The numbers that follow are not calculations or measurements: all are machine-learned estimates of what the specified method would give. Some random noise has been added.

The ML-estimated r2SCAN+rVV10 prediction for the work of separation of the interface between TiN(001) and LaPO4(010) containing 12.8 Si atoms per square nanometre (remark: this method failed a lab check: a work of adhesion's change between two substrates) is 0.40 J/m2.
For a layer of Sn(100) on a substrate of TiN(001) with 6.7e14 atoms/cm² of Cl sandwiched between them (remark: this method has passed no lab check, and failed one on pairs that react), the ML-estimated r2SCAN+rVV10 relaxed interfacial work of separation is about 0.8 J/m2.
Note that the ML-estimated DFT-HSE06 neutral complex binding energy for an added Ru atom on top of the layer and N on the Se sublattice in adjacent positions in the single-layer MoSe2 lattice is 1.9 eV.
The short answer is that the ML-estimated DFT-HSE06 association energy (neutral pair from neutral constituents, > 0 is attractive) for Co on Si's site next to Pd on Si's site in 3C-SiC (F-43m) is 1.02 eV.
The separation energy per unit area (after relaxation, impurity kept on the side that minimizes the energy) for the Be(0001)/KBr(110) junction incorporating H at 0.30 monolayer coverage (remark: this method failed a lab check: a work of adhesion's change between two substrates), according to ML-estimated r2SCAN+rVV10, is about 0.31 J/m2.
The work of separation obtained with ML-estimated DFT-r2SCAN for an overlayer of Ru(0001) on RuO2(110) with 1.2e15 H atoms per square centimetre at the buried interface (remark: not checked against measurements) is 0.9 J/m2.
